Estimates, from a fitted model

Columns: ML-estimated formation enthalpy [eV atom⁻¹]; ML-estimated thermal conductivity [W/(m K)]
Sr3N2 -0.70, 2.41
K4TeO5 -1.74, 1.78
Zr4Cu6S9 -1.17, 1.30
CuAl2S4 -1.10, 2.37
Bi2Si2O7 -2.27, 2.25
PdNiTl -0.11, 20.5
GaV2C -0.49, 31.2
BeMoO4 -2.32, 4.80